Machine-learning estimates, not calculations

According to ML-estimated HSE06, a Mo–Be defect pair (Mo_Ge–Be_Ge) in α-quartz GeO2 (P3121) has a complex binding energy (positive if bound) for (Be_Ge-Mo_Ge)′′ from Be_Ge′′ + Mo_Ge^{×} of 0.41 eV.
At the ML-predicted HSE06 level, a Ni–C defect pair (Ni_Zr–C_O) in monoclinic ZrO2 (P21/c) shows a complex binding energy (positive if bound) for Fermi level at the host's own trapped hole's level of 0.52 eV.
At the surrogate HSE06 level, an O–Ag defect pair (O_i–Ag_Hf) in orthorhombic Hf1 O2 (Pca21) shows a complex binding energy (positive if bound) for (Ag_Hf-O_i)′′′ from Ag_Hf′′′ + O_i^{×} of 0.64 eV.
At the ML-estimated HSE06 level, Br on Sb's site next to interstitial Na in zinc-blende GaSb (F-43m) shows a complex binding energy (positive if bound) for (Br_Sb-Na_i)′ from Br_Sb^{×} + Na_i^{•} + 2 e⁻ of 0.42 eV.
At the surrogate HSE06 level, a F–B defect pair (F_As–B_Ga) in zinc-blende GaAs shows a complex binding energy (positive if bound) for (B_Ga-F_As)′′ from B_Ga^{×} + F_As′′ of 0.44 eV.
At the surrogate HSE06 level, a Na–C defect pair (Na_i–C_i) in diamond cubic Si shows a complex binding energy (positive if bound) for neutral pair from neutral constituents of 1.2 eV.
According to surrogate HSE06, a vacancy–In defect pair (V_Al–In_Al) in wurtzite AlN (P63mc) has a complex binding energy (positive if bound) for (In_Al-V_Al)′′′ from In_Al^{×} + V_Al′′′ of 0.15 eV.
At the ML-predicted HSE06 level, a Cu–F defect pair (Cu_i–F_O) in C-type Y2O3 shows a complex binding energy (positive if bound) for (F_O-Cu_i)^{••} from F_O^{•} + Cu_i^{•} of -0.15 eV.
At the ML-predicted HSE06 level, a Na–Mn defect pair (Na_i–Mn_i) in diamond (C) shows a complex binding energy (positive if bound) for Fermi level in the middle of the gap of -0.32 eV.
At the estimated HSE06 level, La on Ga's site next to interstitial Be in beta-Ga2O3 (C2/m) shows a complex binding energy (positive if bound) for (La_Ga-Be_i)^{••} from La_Ga^{×} + Be_i^{••} of 0.13 eV.
According to estimated HSE06, a H–P defect pair (H_i–P_S) in tungstenite (WS2) (P63/mmc) has a complex binding energy (positive if bound) for neutral pair from neutral constituents of 2.85 eV.
At the ML-HSE06 level, a Be–Cl defect pair (Be_i–Cl_O) in wurtzite ZnO shows a complex binding energy (positive if bound) for neutral pair from neutral constituents of -0.64 eV.